At the ML-r2SCAN meta-GGA level, Y4P2Te (No. 166) shows a resistivity ρ at 300 K of 44.4 μΩ·cm.
According to ML-r2SCAN meta-GGA, LaRh2Ge2 (lanthanum rhodium germanide) (No. 139) has a resistivity ρ at 300 K of 25.1 μΩ·cm.
According to ML-r2SCAN meta-GGA, Ca6Ag3Si5 (calcium silver silicide) (No. 8) has a resistivity ρ at 300 K of 72 μΩ·cm.
According to ML-r2SCAN meta-GGA, Sc3Ti2Pt2N3 (scandium titanium platinum nitride) (No. 139) has a resistivity ρ at 300 K of 31.1 μΩ·cm.
According to ML-r2SCAN meta-GGA, InRh4Zn2Si (indium rhodium zinc silicide) (No. 123) has a resistivity ρ at 300 K of 4.8 μΩ·cm.
According to ML-r2SCAN meta-GGA, Ir9Ti5 (P-3m1) has a resistivity ρ at 300 K of 47 μΩ·cm.
According to ML-DFT (PBEsol), Ca18Al10In5Ga27 intermetallic (No. 71) has a resistivity ρ at 300 K of 55 μΩ·cm.
According to ML-DFT (PBEsol), EuRh5 (P-6m2) has a resistivity ρ at 300 K of 32.2 μΩ·cm.